Properties predicted by machine learning for possibly hypothetical materials (not simulated directly).

We ran ML-r2SCAN meta-GGA on Pt₆Rh₂Mo (P4₂/mnm, #136) and found that its plasma frequency is 4.7 eV.
We ran ML-r2SCAN+rVV10 on cubic TiN (100) covered by cubic LiI (100), lattice match 2 (remark: this method failed a lab check) and found that its work of separation is 0.5 J/m².
When the InₓGa₁₋ₓAs (x = 0.375)/InAs₁₋ₓPₓ (x = 0.9375) heterojunction grown on InP(001) is calculated with ML-HSE06 + SOC (remark: this method failed a lab check), the hole barrier from the first layer into the second is 0.4 eV.
When Fm-3m SrO(100) on I-42d AgInSe2(110), fit 2 is calculated with ML-r2SCAN+rVV10 with HSE06 band edges, the valence offset (film less substrate) is -1.0 eV.
When Pd₂NiTb₂ (P6₃/mmc, #194) is calculated with ML-r2SCAN meta-GGA, the plasma frequency is 3.4 eV.
When In0.9375Al0.0625As0.1875P0.8125/InP on InP(110) is calculated with ML-HSE06 + SOC (remark: this method failed a lab check), the hole barrier from the first layer into the second is 0.1 eV.
When NaPdGaF6 (P-31c) is calculated with ML-r2SCAN meta-GGA, the electron effective mass is 48 electron masses.
We ran ML-HSE06 + SOC on the ZnₓCd₁₋ₓSe (x = 0.6875)/ZnSe₁₋ₓTeₓ (x = 0.25) heterojunction grown on MgS₀.₄₃₇₅Se₀.₅₆₂₅(001) (remark: this method failed a lab check) and found that its hole barrier from the first layer into the second is -0.4 eV.